Machine-learning estimates for materials that may not exist.

compound & space group & case & method & valence band maximum below the vacuum level [eV] \\
\hline
Sc2WO6 & P42/mnm & (001) surface, from the bulk band edges & ML-HSE06 & 5.58 \\
WCr₂Si₆ (0 2 1) surface & C222 & from the bulk band edges & ML-HSE06 & 4.61 \\
CaB8O11(OH)4 & P21 & (10-1) surface, from the bulk band edges & ML-r²SCAN & 7.83 \\
Sr₂CoMoO₆ (0 1 3̄) surface & P1̄ & from the bulk band edges & ML-r2SCAN+U & 5.69 \\
Rb₂P₂S₆ (0 1 0) surface & P2₁/c & from the bulk band edges & ML-HSE06 & 6.13 \\
Ba₁₄Cd₄Te₃P₁₄S₄₃ (0 1 1) surface & P2₁/c & from the bulk band edges & ML-HSE06 & 5.55 \\
Zn₂Ta₂O₇ (1 0 1̄) surface & P1̄ & from the bulk band edges & ML-HSE06 & 8.34 \\
Si₂BSb (1 0 1) surface & I4̄2d & from the bulk band edges & ML-HSE06 & 4.75 \\
GaHf₂(PO₄)₃ (101̄4) surface & R3̄c & from the bulk band edges & ML-HSE06 & 7.42 \\
Y₃Mo(PO₄)₄ (1 0 3) surface & P1 & from the bulk band edges & ML-r²SCAN & 6.02 \\
Be3Si2O7 & R32 & (01-12) surface, from the bulk band edges & ML-r²SCAN & 8.03 \\
SnGe9 & I-4m2 & (101) surface, from the bulk band edges & ML-r²SCAN & 4.64 \\